Estimated by a model fitted to DFT

4H-carborundum, C<sub>i</sub>–In<sub>C</sub> complex
functional: ML-HSE
remark: shallow levels aren't counted
transition level above valence band (0/-1): 2.26 eV

monoclinic hafnium(IV) oxide, La<sub>Hf</sub>–Be<sub>Hf</sub> complex
functional: estimated HSE
binding energy (positive if they attract) (Be_Hf(+1) + La_Hf(+1) → Be_Hf–La_Hf(+2)): 1.54 eV